Machine-learning estimates, not calculations

ML-predicted r2SCAN+rVV10 run on Pm-3m BaMoO3(100) on Fm-3m HfN(100) finished: work of separation = 2.42 J/m^2
ML-predicted r2SCAN+rVV10 run on Sn2S3(101) [Pnma] grown on Sr2NBr(10-14) [R-3m] finished: work of separation = 0.5 J/m^2
ML-predicted r2SCAN+rVV10 run on BaAg2(011) [Imma] grown on VB2(10-12) [P6/mmm] finished: work of separation = 2.01 J/m^2
ML-predicted r2SCAN+rVV10 run on MgTe(10-10) [P6_3mc] grown on KErTe2(0001) [R-3m] finished: work of separation = 0.41 J/m^2
ML-predicted r2SCAN+rVV10 run on TiO(201) [C2/m] grown on Sr2Nb5O9(001) [P4/mmm] finished: work of separation = 1.89 J/m^2
ML-predicted r2SCAN+rVV10 run on ScNi2(111) [Fd-3m] grown on CsICl2(01-12) [R-3m] (remark: this method failed a lab check: work of separation) finished: work of separation = 2.7 J/m^2
ML-predicted r2SCAN+rVV10 run on Bi(01-12) [R-3m] grown on Ga2O3(0001) [R-3c] (remark: this method failed a lab check: work of separation) finished: work of separation = 0.64 J/m^2
ML-predicted r2SCAN+rVV10 run on BaS3(100) [P-42_1m] grown on Mg3NF3(100) [Pm-3m] finished: work of separation = 0.44 J/m^2
ML-predicted r2SCAN+rVV10 run on P21/c SrNb2O6(010) on R3c BiFeO3(11-20) finished: work of separation = 1.66 J/m^2
ML-predicted r2SCAN+rVV10 run on CuBS2(101) [I-42d] grown on LiCl(100) [Fm-3m] finished: work of separation = 0.38 J/m^2
ML-predicted r2SCAN+rVV10 run on Ce(001) on a N-terminated Ti3AlN(111) (antiperovskite structure) substrate (remark: this method has passed no lab check, and failed one on pairs that react) finished: work of separation = 2.99 J/m^2
ML-predicted r2SCAN+rVV10 run on GaP(110) [F-43m] grown on LaAlO3(11-20) [R-3c] finished: work of separation = 1.31 J/m^2
ML-predicted r2SCAN+rVV10 run on Mg(0001) [P6_3/mmc] grown on TiRe(110) [Pm-3m] finished: work of separation = 2.88 J/m^2
ML-predicted r2SCAN+rVV10 run on R-3m PtCoO2(0001) on Cmcm NiB(110) finished: work of separation = 4.76 J/m^2
ML-predicted r2SCAN+rVV10 run on CaMoO4(001) [I4_1/a] grown on HfSe3(101) [P2_1/m] finished: work of separation = 0.43 J/m^2
ML-predicted r2SCAN+rVV10 run on Ca(100) [Fm-3m] grown on CuTe(001) [Pmmn] finished: work of separation = 1.74 J/m^2
ML-predicted r2SCAN+rVV10 run on AgScSe2(10-12) [P-3m1] grown on LaCuO2(01-12) [R-3m] finished: work of separation = 0.95 J/m^2
ML-predicted r2SCAN+rVV10 run on I4/mmm NbPd3(112) on P6/mmm ScB2(0001) finished: work of separation = 4.91 J/m^2
ML-predicted r2SCAN+rVV10 run on Ni(001) on a Re-terminated ReB2(0001) (rhenium diboride structure) substrate (remark: this method has passed no lab check, and failed one on pairs that react) finished: work of separation = 5.6 J/m^2
ML-predicted r2SCAN+rVV10 run on Ir(100) [Fm-3m] grown on Re(0001) [P6_3/mmc] finished: work of separation = 6.16 J/m^2
ML-predicted r2SCAN+rVV10 run on P63mc ZnO(10-10) on I4/mmm Na2HgO2(001) finished: work of separation = 0.82 J/m^2
ML-predicted r2SCAN+rVV10 run on Cu6Sn5(110) [C2/c] grown on Al(100) [Fm-3m] finished: work of separation = 2.02 J/m^2
ML-predicted r2SCAN+rVV10 run on Ir2P(110) [Fm-3m] grown on ZrPtGe(100) [Pnma] finished: work of separation = 4.34 J/m^2
ML-predicted r2SCAN+rVV10 run on In(101) [I4/mmm] grown on Ti2N(110) [P4_2/mnm] finished: work of separation = 3.14 J/m^2